# Properties predicted by machine learning

crystal; symmetry; functional; intraband plasma frequency [eV]
orthorhombic Sr2Mg4ZrZn4Pd3; Pmm2, no. 25; ML-r2SCAN meta-GGA; 3.57